junction between PbTi0.5Sn0.5O3 and Pb0.5Ba0.5TiO3, strained to SrTiO3 (001) by an ML model of a dielectric-dependent hybrid + SOC (remark: this method failed a lab check) => conduction band step from PbSn0.5Ti0.5O3 to Ba0.5Pb0.5TiO3 -0.5 eV
SrTiO3/Ba0.5Sr0.5TiO3 on LaScO3(001) by an ML model of a dielectric-dependent hybrid + SOC (remark: this method failed a lab check) => conduction band step from SrTiO3 to Ba0.5Sr0.5TiO3 -0.1 eV
PbSnO3/AgNbO3 on AgNbO3(001) by an ML model of a dielectric-dependent hybrid + SOC (remark: this method failed a lab check) => conduction band step from PbSnO3 to AgNbO3 -0.7 eV
β-AlIn0.25Ga0.75O3/β-Al0.5In0.25Ga1.25O3 on β-Al0.5In0.25Ga1.25O3(−201) by an ML model of a dielectric-dependent hybrid + SOC (remark: this method failed a lab check) => conduction band step from β-AlIn0.25Ga0.75O3 to β-Al0.5In0.25Ga1.25O3 -0.3 eV
junction between YLuO3 and Ba0.5Ca0.5Zr0.75Ge0.25O3, strained to BaHf0.75Ti0.25O3 (001) by an ML model of a dielectric-dependent hybrid + SOC (remark: this method failed a lab check) => conduction band step from YLuO3 to Ba0.5Ca0.5Zr0.75Ge0.25O3 -1.4 eV
junction between Bi0.5Y0.5ScO3 and CaTi0.5Hf0.5O3, strained to K0.5Ag0.5NbO3 (001) by an ML model of a dielectric-dependent hybrid + SOC (remark: this method failed a lab check) => conduction band step from Y0.5Bi0.5ScO3 to CaHf0.5Ti0.5O3 -0.6 eV
junction between Ag0.5K0.5NbO3 and SrSnO3, strained to BiScO3 (001) by an ML model of a dielectric-dependent hybrid + SOC (remark: this method failed a lab check) => conduction band step from K0.5Ag0.5NbO3 to SrSnO3 0.7 eV
junction between BiYO3 and BaGe0.75Ti0.25O3, strained to BaSnO3 (001) by an ML model of a dielectric-dependent hybrid + SOC (remark: this method failed a lab check) => conduction band step from BiYO3 to BaTi0.25Ge0.75O3 -1.8 eV
junction between PbSnO3 and KTaO3, strained to SrTiO3 (001) by an ML model of a dielectric-dependent hybrid + SOC (remark: this method failed a lab check) => conduction band step from PbSnO3 to KTaO3 -0.1 eV
KTaO3/BiYO3 on BaSn0.5Ti0.5O3(001) by an ML model of a dielectric-dependent hybrid + SOC (remark: this method failed a lab check) => conduction band step from KTaO3 to BiYO3 1.0 eV
Y0.5Bi0.5ScO3/SrTiO3 on Ba0.5Ca0.5TiO3(001) by an ML model of a dielectric-dependent hybrid + SOC (remark: this method failed a lab check) => conduction band step from Y0.5Bi0.5ScO3 to SrTiO3 -1.5 eV
PbHf0.25Sn0.75O3/KNbO3 on PbZr0.5Hf0.5O3(001) by an ML model of a dielectric-dependent hybrid + SOC (remark: this method failed a lab check) => conduction band step from PbHf0.25Sn0.75O3 to KNbO3 -1.3 eV
β-In0.5Ga1.5O3/β-In0.25Ga1.75O3 on β-AlGaO3(−201) by an ML model of a dielectric-dependent hybrid + SOC (remark: this method failed a lab check) => conduction band step from β-In0.5Ga1.5O3 to β-In0.25Ga1.75O3 0.2 eV
β-Al0.5Ga1.5O3/β-Al0.75In0.5Ga0.75O3 on β-Al0.75In0.5Ga0.75O3(001) by an ML model of a dielectric-dependent hybrid + SOC (remark: this method failed a lab check) => conduction band step from β-Al0.5Ga1.5O3 to β-Al0.75In0.5Ga0.75O3 -0.2 eV
junction between Ag0.5K0.5NbO3 and KNbO3, strained to SrZrO3 (001) by an ML model of a dielectric-dependent hybrid + SOC (remark: this method failed a lab check) => conduction band step from K0.5Ag0.5NbO3 to KNbO3 -0.1 eV
junction between β-Ga0.5Al1.5O3 and β-Ga1.75In0.25O3, strained to β-Ga2O3 (001) by an ML model of a dielectric-dependent hybrid + SOC (remark: this method failed a lab check) => conduction band step from β-Al1.5Ga0.5O3 to β-In0.25Ga1.75O3 -1.4 eV
La0.5Bi0.5Al0.75Sc0.25O3/KTa0.75Nb0.25O3 on YLuO3(001) by an ML model of a dielectric-dependent hybrid + SOC (remark: this method failed a lab check) => conduction band step from La0.5Bi0.5Al0.75Sc0.25O3 to KTa0.75Nb0.25O3 -1.0 eV
junction between BaGe0.5Ti0.5O3 and Ba0.5Pb0.5Zr0.5Ge0.5O3, strained to BaTi0.5Ge0.5O3 (001) by an ML model of a dielectric-dependent hybrid + SOC (remark: this method failed a lab check) => conduction band step from BaTi0.5Ge0.5O3 to Ba0.5Pb0.5Zr0.5Ge0.5O3 0.5 eV
junction between LaGa0.75Al0.25O3 and BiAlO3, strained to CaTiO3 (001) by an ML model of a dielectric-dependent hybrid + SOC (remark: this method failed a lab check) => conduction band step from LaAl0.25Ga0.75O3 to BiAlO3 -2.0 eV
KTaO3/Ba0.5Sr0.5ZrO3 on Ba0.5Sr0.5ZrO3(001) by an ML model of a dielectric-dependent hybrid + SOC (remark: this method failed a lab check) => conduction band step from KTaO3 to Ba0.5Sr0.5ZrO3 1.6 eV
junction between BaSn0.5Hf0.5O3 and Ba0.5Sr0.5Zr0.75Sn0.25O3, strained to BiScO3 (001) by an ML model of a dielectric-dependent hybrid + SOC (remark: this method failed a lab check) => conduction band step from BaHf0.5Sn0.5O3 to Ba0.5Sr0.5Zr0.75Sn0.25O3 -0.7 eV
β-AlGaO3/β-Al1.5In0.25Ga0.25O3 on β-Al0.5Ga1.5O3(−201) by an ML model of a dielectric-dependent hybrid + SOC (remark: this method failed a lab check) => conduction band step from β-AlGaO3 to β-Al1.5In0.25Ga0.25O3 0.2 eV
β-Ga2O3/β-Al0.25In0.5Ga1.25O3 on β-Al0.5In0.25Ga1.25O3(010) by an ML model of a dielectric-dependent hybrid + SOC (remark: this method failed a lab check) => conduction band step from β-Ga2O3 to β-Al0.25In0.5Ga1.25O3 -0.3 eV
K0.5Ag0.5Ta0.75Nb0.25O3/SrTiO3 on NdScO3(001) by an ML model of a dielectric-dependent hybrid + SOC (remark: this method failed a lab check) => conduction band step from K0.5Ag0.5Ta0.75Nb0.25O3 to SrTiO3 0.1 eV